Surrogate-model predictions

Calculations on cubic CsPbBr<sub>3</sub>(100)/rhombohedral GeTe(11-20) with ML-predicted r2SCAN+rVV10 yield a work of separation W<sub>sep</sub> of 0.4 J/m2.

With ML-predicted r2SCAN+rVV10, we obtain for tetragonal ZnF<sub>2</sub>(101)/perovskite YScO<sub>3</sub>(110) a work of separation W<sub>sep</sub> of 2 J/m2.